# Surrogate-model predictions for possibly hypothetical materials (not simulated directly)

With ML-r2SCAN+rVV10 with HSE06 band edges, we obtain for a film of orthorhombic Sr2Si(100) on orthorhombic ScAlO3(110) a valence band step from the substrate to the film of 4.10 eV. With ML-r2SCAN+rVV10 with HSE06 band edges, we obtain for a film of cubic SrF2(110) on tetragonal Ba2ZnN2(001) a valence band step from the substrate to the film of -6.35 eV.